# Values estimated by a neural network for possibly hypothetical materials (not calculations)

[ML-r2SCAN meta-GGA] Sc4SnAs2S (space group P-6m2, #187): Drude plasma energy ħΩ_p = 3.40 eV
[ML-r2SCAN meta-GGA] ZrPt2In2 (space group Pmmn, #59): intraband plasma energy at the r2SCAN level = 3.95 eV
[ML-r2SCAN meta-GGA] SrRuAl4 (space group P-3m1, #164): Drude plasma energy ħΩ_p = 4.00 eV
[ML-r2SCAN meta-GGA] Ge3SnC (space group Cmcm, #63): Drude plasma energy ħΩ_p = 2.37 eV
[ML-r2SCAN+rVV10] TiTe2 (space group P4/nmm, #129): Drude plasma energy ħΩ_p = 2.82 eV
[ML-r2SCAN meta-GGA] SrGa2BiIr (space group C2/m, #12): Drude plasma energy ħΩ_p = 3.34 eV
[ML-r2SCAN meta-GGA] Sc2PtIn (space group Fm-3m, #225): Drude plasma energy ħΩ_p = 4.88 eV
[ML-r2SCAN meta-GGA] BaY6InPd14Pt2 (space group R-3m, #166): Drude plasma energy ħΩ_p = 2.61 eV
[ML-r2SCAN meta-GGA] Pd5RhAl6 (space group Cmmm, #65): Drude plasma energy ħΩ_p = 6.81 eV
[ML-r2SCAN meta-GGA] PrZr6 (space group Immm): Drude plasma energy ħΩ_p = 3.13 eV
[ML-r2SCAN meta-GGA] Ta3Co4Zn (space group Fmm2, #42): Drude plasma energy ħΩ_p = 2.27 eV
[ML-r2SCAN meta-GGA] CrPdAu3 (space group P31m, #157): Drude plasma energy ħΩ_p = 4.32 eV
[ML-r2SCAN meta-GGA] PrCo22As7P5 (space group P-3): Drude plasma energy ħΩ_p = 1.62 eV
[ML-r2SCAN meta-GGA] YPt7Ge2 (space group I4/mmm, #139): Drude plasma energy ħΩ_p = 4.15 eV
[ML-r2SCAN meta-GGA] MgPt5In2 (space group P4/mmm, #123): Drude plasma energy ħΩ_p = 4.20 eV
[ML-r2SCAN+U] EuPuCl6 (space group Pna21): Drude plasma energy ħΩ_p = 0.27 eV